# Approximate values from a learned model for possibly hypothetical materials (not first-principles results)

ML-r²SCAN run on Ta–P–O glass (18.6 at.% Ta, 10 at.% P and 71.4 at.% O) (remark: a learned potential made the glass) finished: static dielectric constant = 12.8